# ML estimates for materials that may not exist (not first-principles results)

Calculations on monoclinic Cs₃Rb₃GaBSe₆ (P2₁/m, No. 11) with ML-r²SCAN+rVV10 yield a heat capacity per unit mass at constant volume and 298 K of 0.271 kJ/(kg K). With ML-r2SCAN, we obtain for trigonal SrNiSO₆ (P312, No. 149) a heat capacity per unit mass at constant volume and 298 K of 0.542 kJ/(kg K). Calculations on Ba2V2O7 (C2/m) with ML-r2SCAN yield a heat capacity per unit mass at constant volume and 298 K of 0.433 kJ/(kg K). With ML-r²SCAN+rVV10, we obtain for rhombohedral K₄ZnAs₂ (R3̄m, No. 166) a heat capacity per unit mass at constant volume and 298 K of 0.458 kJ/(kg K). Calculations on hexagonal BeAlSiO₃N (P6₃/m, No. 176) with ML-r2SCAN yield a heat capacity per unit mass at constant volume and 298 K of 0.785 kJ/(kg K). With ML-r2SCAN, we obtain for CuAlTeS (Cc) a heat capacity per unit mass at constant volume and 298 K of 0.363 kJ/(kg K). With ML-r2SCAN, we obtain for rhombohedral CaZn₃(CO₃)₄ (R32, No. 155) a heat capacity per unit mass at constant volume and 298 K of 0.661 kJ/(kg K). With ML-r2SCAN, we obtain for hexagonal Tb₄Nd₃AlHgS₁₃ (P6₃mc, No. 186) a heat capacity per unit mass at constant volume and 298 K of 0.294 kJ/(kg K). With ML-r²SCAN+rVV10, we obtain for HgInPS (R3m) a heat capacity per unit mass at constant volume and 298 K of 0.240 kJ/(kg K). With ML-r2SCAN, we obtain for Hf5NbS8 (Pm) a heat capacity per unit mass at constant volume and 298 K of 0.251 kJ/(kg K). With ML-r2SCAN, we obtain for tetragonal MgAu₂F₈ (I4̄, No. 82) a heat capacity per unit mass at constant volume and 298 K of 0.397 kJ/(kg K). With ML-r2SCAN, we obtain for cubic La₃Gd₅O₁₂ (Ia3̄d, No. 230) a heat capacity per unit mass at constant volume and 298 K of 0.301 kJ/(kg K). With ML-r²SCAN+rVV10, we obtain for triclinic CdInCsTeSe₃ (P1, No. 1) a heat capacity per unit mass at constant volume and 298 K of 0.234 kJ/(kg K). With ML-r2SCAN, we obtain for monoclinic Cs₄Ca₃O₅ (C2/c, No. 15) a heat capacity per unit mass at constant volume and 298 K of 0.367 kJ/(kg K). With ML-r²SCAN+rVV10, we obtain for orthorhombic K₄Ag₂AsP (Amm2, No. 38) a heat capacity per unit mass at constant volume and 298 K of 0.409 kJ/(kg K). With ML-r2SCAN, we obtain for BaAg2MnSe4 (I222) a heat capacity per unit mass at constant volume and 298 K of 0.269 kJ/(kg K).